Estimated by a model fitted to DFT

zinc-blende GaP [F-43m], nearest-neighbour configuration of In at a site normally held by Ga and Se substituting for P by ML-HSE06 -> Fermi-level-dependent binding energy at the conduction band's bottom 0.03 eV
Hf0.5Zr0.5O2 in hafnia's polar orthorhombic form, with Hf and Zr in alternate (001) planes, nearest-neighbour pair of Y occupying one Hf site and the Zr vacancy by ML-estimated HSE06 (remark: shallow levels aren't counted) -> energy of the -3/-5 transition above the valence band top 2.19 eV
monoclinic HfO2, Y on Hf's site next to interstitial Li by ML-HSE06 (remark: shallow levels aren't counted) -> CBM-referenced depth of ε(0/-1) 0.11 eV
beta-Ga2O3, nearest-neighbour pair of Li at an interstitial site and B substituting for Ga by ML-HSE06 -> charge-neutral pair binding energy 0.5 eV
C [Fd-3m], Zr on C's site next to interstitial H by surrogate HSE06 -> binding energy (positive if they attract) (Zr_C(0) + H_i(-1) → Zr_C–H_i(-1)) 0.46 eV
fluorite CeO2, B on Ce's site next to Sn on Ce's site by ML-estimated HSE06 (remark: shallow levels aren't counted) -> +1/0 thermodynamic level below the CBM 2.51 eV
ZrO2 [P21/c], vacancy-mediated Ca diffusion, monoclinic, on Zr's site, paired with a vacancy of Zr, charge -6 by ML-r2SCAN -> kinetic barrier to long-range diffusion 2.51 eV
diamond cubic Si [Fd3̄m], sodium interstitial complexed with a vanadium interstitial by ML-estimated HSE06 -> E_bind (positive means attraction) for Naᵢ⁺ + vanadiumᵢ⁰ ⇌ (Naᵢ-vanadiumᵢ)⁺ 0.34 eV
tetragonal SrTiO3 [I4/mcm], Ga at a site normally held by Ti adjacent to a single Fe atom replacing Ti by ML-estimated HSE06 -> binding energy of the complex formed via Fe_Ti(+1) + Ga_Ti(-1) → Fe_Ti–Ga_Ti(0) 0.07 eV
alpha-quartz SiO2 [P3221], Be_Si-C_O complex by surrogate HSE06 -> energy gain upon Be_Si(0) + C_O(+2) → Be_Si–C_O(+2) 7.44 eV
wurtzite ZnO [P63mc], first-neighbour pair formed by F substituting for O and Ca on the Zn sublattice by surrogate HSE06 -> binding energy (positive if they attract) (Fermi level at the conduction band's bottom) 0.21 eV
orthorhombic Si2N2O, Ga_Si-O_N complex by ML-estimated HSE06 -> fixed-charge binding energy for Ga_Si(-1) + O_N(+1) → Ga_Si–O_N(0) 1.58 eV